Estimates for ideal, clean interfaces

cubic FeNi₃ (100)/rock-salt NbN (100) junction / estimated r2SCAN+rVV10 / work of separation W_sep: 3 J/m2
cubic Sc₃InN (100)/orthorhombic SrCaSn (100) junction / estimated r2SCAN+rVV10 (remark: this method failed a lab check: work of separation) / work of separation W_sep: 0.96 J/m2
cubic K₂SiF₆ (110)/orthorhombic Bi₂S₃ (100) junction / estimated r2SCAN+rVV10 / work of separation W_sep: 0.23 J/m2
cubic ZrRh₃ (111)/cubic V₃Ge (100) junction / estimated r2SCAN+rVV10 / work of separation W_sep: 4.51 J/m2